Surrogate-model predictions

ML-r²SCAN+rVV10 predicts that an orthorhombic SiSe2 (110)/cubic BeSe (110) stack has a work of separation (WoS) of 0.22 J m⁻².
ML-r²SCAN+rVV10 gives P63/mmc Ti2InN(0001) on I4/mmm TiGa3(001) a work of separation (WoS) of 4.27 J m⁻².
ML-r²SCAN+rVV10 gives an orthorhombic SiS2 (010)/cubic CeO2 (110) stack a work of separation (WoS) of 0.31 J m⁻².
ML-r²SCAN+rVV10 gives a film of Rh (001) on AlN (10−10) (remark: this method failed its lab check) an interfacial cleavage energy of 3.26 J m⁻².
ML-r²SCAN+rVV10 gives an orthorhombic V3B4 (110)/cubic MgPd (111) stack a work of separation (WoS) of 3.06 J m⁻².
ML-r²SCAN+rVV10 gives a tetragonal Nb5Se4 (110)/orthorhombic KCuO2 (010) stack (remark: this method failed a lab check: work of separation) a work of separation (WoS) of 0.23 J m⁻².
ML-r²SCAN+rVV10 gives P63/mmc PtSb(10-10) on P63/mmc Hf(0001) a work of separation (WoS) of 3.29 J m⁻².
ML-r²SCAN+rVV10 gives a cubic PrHg (110)/hexagonal TaSi2 (10-10) stack a work of separation (WoS) of 2.54 J m⁻².